Estimates for ideal, clean interfaces

ML-estimated r2SCAN+rVV10 gives P63/mmc MoTe2(0001) on Pnnm RuSb2(110) a work of separation W_sep of 0.35 J m⁻².
ML-estimated r2SCAN+rVV10 gives Ni5Ge3(100)/BaZnOS(110) (remark: this method failed a lab check: work of separation) a work of separation W_sep of 1.83 J m⁻².
ML-estimated r2SCAN+rVV10 gives ZrTe5(010)/AlB2-type YSi2(10-11) a work of separation W_sep of 0.46 J m⁻².
ML-estimated r2SCAN+rVV10 predicts that I-42m Cu2ZnGeS4(110) on Fm-3m KBr(110) has a work of separation W_sep of 0.37 J m⁻².
ML-estimated r2SCAN+rVV10 predicts that the Sr-ended SrVO3(001)/Ag(001) interface (remark: this method has passed no lab check, and failed one on pairs that react) has a work of separation W_sep of 0.86 J m⁻².
ML-estimated r2SCAN+rVV10 predicts that CaGeN2(100)/SnTe(100) has a work of separation W_sep of 1.42 J m⁻².
ML-estimated r2SCAN+rVV10 predicts that Bi2O2Se(101)/cubic ZnS(111)A has a work of separation W_sep of 0.59 J m⁻².
ML-estimated r2SCAN+rVV10 predicts that PdSi(101)/TaB2(10-12) has a work of separation W_sep of 3.12 J m⁻².
ML-estimated r2SCAN+rVV10 gives trigonal GeO2(10-11)/MgWO4(110) a work of separation W_sep of 1.41 J m⁻².
ML-estimated r2SCAN+rVV10 gives the Li2CO3(001)/Cu(111) interface (remark: this method failed a lab check: a work of adhesion's change between two substrates) a work of separation W_sep of 0.41 J m⁻².
ML-estimated r2SCAN+rVV10 predicts that Ti(10-11)/Mo3Ga(111) has a work of separation W_sep of 5 J m⁻².
ML-estimated r2SCAN+rVV10 predicts that I4/mcm KN3(100) on P63mc CdS(10-10) has a work of separation W_sep of 0.34 J m⁻².